Properties predicted by machine learning for materials that may not exist (not simulated directly).

amorphous C72H16Si12 (mass density 2.495 g cm⁻³) by ML-r2SCAN+rVV10 (remark: a learned potential made the glass) => Young's modulus (Y) 263 GPa
amorphous (SrO)0.491(La2O3)0.227(ZnO)0.282 by ML-r2SCAN+rVV10 (remark: a learned potential made the glass) => Young's modulus (Y) 63 GPa
amorphous P17Se83 (at.%) by ML-r2SCAN+rVV10 (remark: a learned potential made the glass) => Young's modulus (Y) 13.0 GPa
amorphous Ti73Ni4B23 (at.%) by ML-r²SCAN (remark: a learned potential made the glass; the modulus is about 15% above a fully relaxed glass's) => Young's modulus (Y) 133 GPa
amorphous La77Mg23 oxynitride with 43% N by ML-r2SCAN+rVV10 (remark: a learned potential made the glass) => Young's modulus (Y) 72 GPa
amorphous (Al2O3)0.227(HfO2)0.429(SnO2)0.344 by ML-r2SCAN+rVV10 (remark: a learned potential made the glass) => Young's modulus (Y) 147 GPa
amorphous C77H23 at 2.482 g/cm³ by ML-r2SCAN+rVV10 (remark: a learned potential made the glass) => Young's modulus (Y) 380 GPa
amorphous ZnO–In2O3–SnO2 (53.1 mol% ZnO, 23.5 mol% In2O3, 23.5 mol% SnO2) by ML-r2SCAN+rVV10 (remark: a learned potential made the glass) => Young's modulus (Y) 107 GPa